About these data: all values are estimated by a machine-learned model of the named method and are neither calculated nor measured. Some random noise has been added.

With exchange and correlation described by surrogate HSE06, the neutral-pair binding energy (positive when the pair is more stable than its separate neutral parts) for the nearest-neighbour pair of a vacancy on the B sublattice and the Ti_B substitutional defect in BAs (F-43m) is 3.2 eV.
For the nearest-neighbour configuration of Sb on the B sublattice and an interstitial Mo atom in zinc-blende BAs, we find the surrogate HSE06 pair stabilization energy (energy saved by combining two neutral defects into a neutral complex) to be -0.36 eV.
With exchange and correlation described by surrogate HSE06, the neutral-pair binding energy (positive when the pair is more stable than its separate neutral parts) for a defect pair in 3C-SiC with the H interstitial next to the Ni interstitial is 1.76 eV.
In the case of As occupying one O site in the first coordination shell of one Pt atom in place of a host Si atom in α-quartz SiO2 (remark: all defects neutral), the pair binding energy from surrogate HSE06 is 4.4 eV.
For Sn occupying one Ce site next to substitutional Be on the Ce site in CeO2 (Fm-3m), the surrogate HSE06 pair binding strength (energy by which the neutral pair lies below its separate neutral constituents) is about 2.8 eV.
Result for the first-neighbour pair formed by the Sb_C substitutional defect and a single P atom replacing C in 4H-SiC, surrogate HSE06 level, pair stabilization energy (energy saved by combining two neutral defects into a neutral complex): 0.3 eV.
The predicted pair stabilization energy (energy saved by combining two neutral defects into a neutral complex) for the nearest-neighbour configuration of an interstitial S atom and the Be-on-La substitution in rhombohedral LaAlO3, using surrogate HSE06, is 3.5 eV.
In the case of one Mo atom in an interstitial position in the first coordination shell of Ti substituting for Hf in HfSiO4, the complex binding energy (sum of the two neutral formation energies minus that of the neutral pair) from surrogate HSE06 is 2.20 eV.
This section concerns the Cr-on-Si substitution and a single C vacancy on neighbouring sites in SiC (P63mc), whose pair binding energy (neutral charge states, negative if unbound) in surrogate HSE06 is about 3.0 eV.
The predicted complex binding energy (sum of the two neutral formation energies minus that of the neutral pair) for a complex of Cu at an interstitial site and one Ba atom in place of a host W atom at nearest-neighbour separation in bulk 2H-WSe2, using surrogate HSE06, is about 1.5 eV.
Property: neutral-pair binding energy (positive when the pair is more stable than its separate neutral parts); system: Bi at a site normally held by O and the Cd-on-Sr substitution side by side in SrTiO3 (I4/mcm); surrogate HSE06 value: 2.6 eV.
